ML estimates (not calculations).

According to ML-r2SCAN meta-GGA, Na3MoO4F [Pnma] has an elastic stiffness C44 of 22.5 GPa. At the ML-r2SCAN meta-GGA level, bismuth phosphide (BiP) [No. 216] shows an elastic stiffness C44 of 9.8 GPa. According to ML-r2SCAN meta-GGA, Ga₈IrZr₂ [No. 123] has an elastic stiffness C44 of 44.3 GPa. At the ML-r2SCAN meta-GGA level, Ca9Ga2Ge [Pmm2] shows an elastic stiffness C44 of 18.8 GPa. At the ML-r2SCAN meta-GGA level, Pt₂Co₆Cr₃₁Ta [No. 167] shows an elastic stiffness C44 of 91.0 GPa. According to ML-r2SCAN meta-GGA, Cs2AgBe(SCAs)5 [Pmn21] has an elastic stiffness C44 of 7.6 GPa. According to ML-r2SCAN meta-GGA, AgNpO₅S [No. 186] has an elastic stiffness C44 of 16.7 GPa. At the ML-r2SCAN meta-GGA level, Cr₄LaCdSe₈ [No. 216] shows an elastic stiffness C44 of 26.1 GPa. At the ML-r2SCAN meta-GGA level, Mo₃AgRbO₁₀ [No. 2] shows an elastic stiffness C44 of 17.7 GPa. At the ML-r2SCAN meta-GGA level, GaPtRh₂Sc₄ [No. 166] shows an elastic stiffness C44 of 44.9 GPa. According to ML-r2SCAN meta-GGA, NbCoRuIr [P4/mmm] has an elastic stiffness C44 of 197.5 GPa. At the ML-r2SCAN+U level, SrFeSn(AsO4)3 [R3c] shows an elastic stiffness C44 of 45.9 GPa. According to ML-r2SCAN+rVV10, GaInSeS [No. 164] has an elastic stiffness C44 of 9.9 GPa. According to ML-r2SCAN+rVV10, Pb₁₁H₄O₃S₂ [No. 4] has an elastic stiffness C44 of 14.0 GPa. At the ML-r2SCAN meta-GGA level, Bi₃Sr₅ [No. 193] shows an elastic stiffness C44 of 20.1 GPa. At the ML-r2SCAN meta-GGA level, C₁₄H₁₅BrN₂O₄ [No. 4] shows an elastic stiffness C44 of 6.1 GPa. According to ML-r2SCAN meta-GGA, Au₃Ni₃Ga₆Hf₈C₃N₉ [No. 2] has an elastic stiffness C44 of 72.2 GPa. According to ML-r2SCAN+U, V₄SrBr₂O₆ [No. 167] has an elastic stiffness C44 of 21.7 GPa. According to ML-r2SCAN meta-GGA, Tb4InSi3 [Pmm2] has an elastic stiffness C44 of 51.2 GPa. At the ML-r2SCAN meta-GGA level, barium hexafluorosilicate (BaSiF₆) [No. 2] shows an elastic stiffness C44 of 29.4 GPa. At the ML-r2SCAN meta-GGA level, Pt₄Pd₆AgMg [No. 194] shows an elastic stiffness C44 of 46.5 GPa. According to ML-r2SCAN meta-GGA, hafnium diantimonide (HfSb₂) [No. 70] has an elastic stiffness C44 of 48.3 GPa. At the ML-r2SCAN meta-GGA level, Hf₄N₂AsP [No. 164] shows an elastic stiffness C44 of 164.9 GPa. At the ML-r2SCAN meta-GGA level, Zr₁₆Nb₆Si₇ [No. 225] shows an elastic stiffness C44 of 63.5 GPa. According to ML-r2SCAN+U, Cr₈Ca₃SrF₂₄ [No. 143] has an elastic stiffness C44 of 25.2 GPa. According to ML-r2SCAN meta-GGA, SnGa₁₂InAl₁₀ [No. 12] has an elastic stiffness C44 of 15.1 GPa. At the ML-r2SCAN meta-GGA level, CaAg2Pt2 [I4/mmm] shows an elastic stiffness C44 of 29.4 GPa. According to ML-r2SCAN meta-GGA, PtAuPd [No. 189] has an elastic stiffness C44 of 46.0 GPa. According to ML-r2SCAN meta-GGA, Ca2Ru3Se10 [P-1] has an elastic stiffness C44 of 34.4 GPa. At the ML-r2SCAN meta-GGA level, Ga₂Al₈Mg [No. 2] shows an elastic stiffness C44 of 27.3 GPa. According to ML-r2SCAN meta-GGA, ZrInCuS₃ [No. 62] has an elastic stiffness C44 of 20.9 GPa. According to ML-r2SCAN meta-GGA, IrNa₃Ba₄ [No. 166] has an elastic stiffness C44 of 4.9 GPa.